ML-r²SCAN+rVV10 with HSE06 band edges gives 1L-antimonene supported on Ru(11-20) (remark: this method failed a lab check) a Schottky barrier Φn of 1.0 eV.